## AlGaLa (0001) [P3m1]
ML-DFT-r2SCAN results
surface energy γ: 1.23 J/m^2

## melt-quenched amorphous Ta0.53Al0.38Zr0.09O2.075
ML-r2SCAN+rVV10 results
remark: a learned potential made the glass
density ρ: 6.22 g/cm3

## Zn6Mn [Cmcm], Zn_Mn + Mn_Zn antisite pair, charge: 0
ML-DFT-r2SCAN results
defect formation energy E_form of a closely spaced antisite pair: 0.34 eV

## Rh3Pd4Hf2 [Cmcm]
ML-r2SCAN, quasi-harmonic to first order results
α_V/3 at 300 K (r2SCAN): 9.7 ppm/°C

## NbCu3Se4 [P-43m], As_Se
ML-r2SCAN with HSE06 band edges results
remark: further charges may be stable
E(0/−) - E_VBM: 0.65 eV

## CrGaNiO4 [P4_122]
ML-r2SCAN+U results
hole mass: 7.2 m_0

## CuPdSi [Cmcm]
ML-DFT-r2SCAN results
plasma frequency: 5.71 eV

## Fe2V8Ta3Zr2 [P4mm]
ML-DFT-PBEsol results
bulk modulus B: 184 GPa